Estimates for ideal, clean interfaces

[ML-predicted r2SCAN+rVV10] rhombohedral BaTiO3(11-20) on a monoclinic ZrO2(110) substrate: interface separation energy = 1.42 J m-2
[ML-predicted r2SCAN+rVV10] orthorhombic Ru5Si3(100) on a monoclinic Y2SiO5(11-1) substrate (remark: this method failed a lab check: work of separation): interface separation energy = 1.75 J m-2